Predictions of a model fitted to DFT (not first-principles results)

* trigonal B₂₁O₂₄N₅ (space group P312, #149): ML-r2SCAN, quasi-harmonic to first order r²SCAN orientation-averaged coefficient of linear thermal expansion at room temperature 1 ×10⁻⁶ K⁻¹
* trigonal La₂MoO₆ (space group P3̄, #147): ML-r2SCAN, quasi-harmonic to first order r²SCAN orientation-averaged coefficient of linear thermal expansion at room temperature 13 ×10⁻⁶ K⁻¹
* rhombohedral Ca₃NiO₄ (space group R3̄, #148): ML-r2SCAN+U direction-averaged coefficient of linear thermal expansion (CLTE) at room temperature 12 ×10⁻⁶ K⁻¹
* CuTa2O6 (space group R32): ML-r²SCAN direction-averaged coefficient of linear thermal expansion (CLTE) at room temperature 5 ×10⁻⁶ K⁻¹